Machine-learning estimates, not calculations

| compound | space group | system | theory | remark | result |
|---|---|---|---|---|---|
| anatase TiO2 | I41/amd | defect pair of a H interstitial and Cu incorporated on the Ti sublattice (H_i–Cu_Ti) | estimated hybrid DFT (HSE06) | shallow levels aren't counted | ε(+/0) − Ev 0.9 eV |
| monoclinic HfO2 | P21/c | Si on Hf's site next to interstitial Ni | ML-hybrid DFT (HSE06) | shallow levels aren't counted | acceptor ionization energy (0/-) 4.76 eV |
| low quartz (SiO2) | - | defect pair of Sc incorporated on the Si sublattice and Mg incorporated on the Si sublattice (ScSi–MgSi) | surrogate hybrid DFT (HSE06) | shallow levels aren't counted | ε(2-/3-) − Ev 4.8 eV |
| monoclinic ZrO2 | P21/c | Be on Zr's site next to Ti on Zr's site | ML-estimated hybrid DFT (HSE06) | shallow levels aren't counted | ε(0/2-) − Ev 1.47 eV |
| HfZrO4 | Pc | defect pair of Zn incorporated on the Hf sublattice and Sr incorporated on the Hf sublattice (ZnHf–SrHf), ordered mixed crystal | ML-predicted hybrid DFT (HSE06) | shallow levels aren't counted | ε(+/0) − Ev 0.59 eV |
| wurtzite GaN | P63mc | defect pair of a Cr interstitial and Be incorporated on the Ga sublattice (Cr_i–Be_Ga) | ML-hybrid DFT (HSE06) | shallow levels aren't counted | ε(2+/+) − Ev 1.15 eV |
| theta-Al2O3 | C2/m | F on O's site next to Fe on Al's site | estimated hybrid DFT (HSE06) | shallow levels aren't counted | acceptor ionization energy (0/-) 5.84 eV |
| diamond cubic Si | Fd-3m | Pd on Si's site next to interstitial C | estimated hybrid DFT (HSE06) | shallow levels aren't counted | acceptor ionization energy (0/-) 0.75 eV |
| zincite (ZnO) | - | defect pair of Ga incorporated on the O sublattice and Ag incorporated on the Zn sublattice (GaO–AgZn) | ML-predicted hybrid DFT (HSE06) | shallow levels aren't counted | ε(2+/+) − Ev 1.58 eV |
| monoclinic Ga2O3 | - | defect pair of a Li interstitial and P incorporated on the Ga sublattice (Li_i–P_Ga) | ML-hybrid DFT (HSE06) | shallow levels aren't counted | ε(3+/+) − Ev 3.22 eV |
| 3C-SiC | - | defect pair of a C-site vacancy and Sb incorporated on the Si sublattice (VC–SbSi) | ML-hybrid DFT (HSE06) | shallow levels aren't counted | ε(2+/+) − Ev 0.96 eV |
| bixbyite In2O3 | Ia-3 | Mg on In's site next to S on O's site | ML-hybrid DFT (HSE06) | shallow levels aren't counted | ε(+/-) − Ev 2.14 eV |